| crystal | functional | remark | result |
|---|---|---|---|
| Al0.375Ga0.625As0.5625Sb0.4375/In0.8125Al0.1875As0.25P0.75 on In0.25Al0.75As(110) | ML-HSE06 + spin-orbit coupling | this method failed a lab check | valence-band edge of Al0.375Ga0.625As0.5625Sb0.4375 above that of In0.8125Al0.1875As0.25P0.75 0.63 eV |
| InP/Hg0.0625Mg0.9375S0.5625Te0.4375 heterojunction grown on In0.25Al0.75As(001) | ML-HSE06 + spin-orbit coupling | this method failed a lab check | valence-band edge of InP above that of Hg0.0625Mg0.9375S0.5625Te0.4375 0.28 eV |
| GaAs0.875P0.125/Al0.125Ga0.875As heterojunction grown on In0.3125Ga0.6875P(001) | ML-HSE06 + spin-orbit coupling | this method failed a lab check | valence-band edge of GaAs0.875P0.125 above that of Al0.125Ga0.875As 0.00 eV |
| In0.25Ga0.75N/In0.3125Al0.5625Ga0.125N heterojunction grown on GaN(0001) | ML-HSE06 + spin-orbit coupling | this method failed a lab check | valence-band edge of In0.25Ga0.75N above that of In0.3125Al0.5625Ga0.125N 0.23 eV |
| In0.375Ga0.625N/In0.25Al0.1875Ga0.5625N heterojunction grown on Al0.5625Ga0.4375N(0001) | ML-HSE06 + spin-orbit coupling | this method failed a lab check | valence-band edge of In0.375Ga0.625N above that of In0.25Al0.1875Ga0.5625N 0.29 eV |
| MgTe/Zn0.25Cd0.4375Mg0.3125Te heterojunction grown on CdTe(001) | ML-HSE06 + spin-orbit coupling | this method failed a lab check | valence-band edge of MgTe above that of Zn0.25Cd0.4375Mg0.3125Te -0.53 eV |
| Hg0.6875Zn0.25Cd0.0625Te/MgSe0.125Te0.875 heterojunction grown on CdTe(001) | ML-HSE06 + spin-orbit coupling | this method failed a lab check | valence-band edge of Hg0.6875Zn0.25Cd0.0625Te above that of MgSe0.125Te0.875 1.01 eV |
| Hg0.5Mg0.5S0.5625Se0.4375/In0.8125Al0.1875As0.9375P0.0625 heterojunction grown on InP(001) | ML-HSE06 + spin-orbit coupling | this method failed a lab check | valence-band edge of Hg0.5Mg0.5S0.5625Se0.4375 above that of In0.8125Al0.1875As0.9375P0.0625 -1.02 eV |
| GaAs0.375Sb0.625/In0.25Al0.75As0.3125Sb0.6875 heterojunction grown on GaSb(001) | ML-HSE06 + spin-orbit coupling | this method failed a lab check | valence-band edge of GaAs0.375Sb0.625 above that of In0.25Al0.75As0.3125Sb0.6875 0.39 eV |
| In0.4375Al0.5625As0.0625P0.4375Sb0.5/In0.75Al0.25As0.25P0.75 heterojunction grown on InP(001) | ML-HSE06 + spin-orbit coupling | this method failed a lab check | valence-band edge of In0.4375Al0.5625As0.0625P0.4375Sb0.5 above that of In0.75Al0.25As0.25P0.75 0.55 eV |
| In0.8125Ga0.1875P/CdS0.8125Se0.0625Te0.125 heterojunction grown on In0.215Ga0.785As(001) | ML-HSE06 + spin-orbit coupling | this method failed a lab check | valence-band edge of In0.8125Ga0.1875P above that of CdS0.8125Se0.0625Te0.125 0.36 eV |
| In0.6875Ga0.3125P/In0.375Al0.625P heterojunction grown on GaAs0.625P0.375(001) | ML-HSE06 + spin-orbit coupling | this method failed a lab check | valence-band edge of In0.6875Ga0.3125P above that of In0.375Al0.625P 0.45 eV |
| Si0.96875Sn0.03125/Si0.25Ge0.75 heterojunction grown on Si0.375Ge0.625(001) | ML-HSE06 + spin-orbit coupling | this method failed a lab check | valence-band edge of Si0.96875Sn0.03125 above that of Si0.25Ge0.75 -0.41 eV |
| Zn0.6875Cd0.3125S/Zn0.3125Cd0.6875S0.9375Se0.0625 heterojunction grown on Ge(110) | ML-HSE06 + spin-orbit coupling | this method failed a lab check | valence-band edge of Zn0.6875Cd0.3125S above that of Zn0.3125Cd0.6875S0.9375Se0.0625 -0.05 eV |
| In0.0625Al0.4375Ga0.5As/InP heterojunction grown on InP(001) | ML-HSE06 + spin-orbit coupling | this method failed a lab check | valence-band edge of In0.0625Al0.4375Ga0.5As above that of InP 0.37 eV |
| In0.625Ga0.375As0.9375P0.0625/AlP0.625Sb0.375 on InP(001) | ML-HSE06 + spin-orbit coupling | this method failed a lab check | valence-band edge of In0.625Ga0.375As0.9375P0.0625 above that of AlP0.625Sb0.375 0.09 eV |
| AlAs0.75P0.25/Al0.25Ga0.75As0.5P0.5 heterojunction grown on GaAs(001) | ML-HSE06 + spin-orbit coupling | this method failed a lab check | valence-band edge of AlAs0.75P0.25 above that of Al0.25Ga0.75As0.5P0.5 -0.37 eV |
| Al0.4375In0.5625N/In0.125Al0.25Ga0.625N on GaN(0001) | ML-HSE06 + spin-orbit coupling | this method failed a lab check | valence-band edge of Al0.4375In0.5625N above that of In0.125Al0.25Ga0.625N 0.29 eV |
| GaP0.6875Sb0.3125/GaAs0.9375P0.0625 on GaAs(110) | ML-HSE06 + spin-orbit coupling | this method failed a lab check | valence-band edge of GaP0.6875Sb0.3125 above that of GaAs0.9375P0.0625 0.18 eV |
| ZnSe/Al0.125Ga0.875As0.25P0.5Sb0.25 heterojunction grown on Si0.75Ge0.25(001) | ML-HSE06 + spin-orbit coupling | this method failed a lab check | valence-band edge of ZnSe above that of Al0.125Ga0.875As0.25P0.5Sb0.25 -1.03 eV |
| In0.3125Ga0.6875Sb/Ge heterojunction grown on InP(001) | ML-HSE06 + spin-orbit coupling | this method failed a lab check | valence-band edge of In0.3125Ga0.6875Sb above that of Ge 0.27 eV |
| In0.375Ga0.625As/In0.5Al0.5As0.5625P0.4375 heterojunction grown on GaAs(001) | ML-HSE06 + spin-orbit coupling | this method failed a lab check | valence-band edge of In0.375Ga0.625As above that of In0.5Al0.5As0.5625P0.4375 0.50 eV |
| In0.125Ga0.875Sb/InAs0.1875P0.5Sb0.3125 heterojunction grown on GaSb(001) | ML-HSE06 + spin-orbit coupling | this method failed a lab check | valence-band edge of In0.125Ga0.875Sb above that of InAs0.1875P0.5Sb0.3125 0.47 eV |
| Al0.75Ga0.25As/In0.125Al0.375Ga0.5As0.8125P0.1875 on ZnS0.75Te0.25(110) | ML-HSE06 + spin-orbit coupling | this method failed a lab check | valence-band edge of Al0.75Ga0.25As above that of In0.125Al0.375Ga0.5As0.8125P0.1875 -0.18 eV |